Machine-learning estimates, not calculations

Calculations on NaCl (100) (Fm-3m) grown on Sr2TiO4 (001) (I4/mmm) with surrogate r2SCAN+rVV10 yield a work of interfacial separation of 0.9 J/m².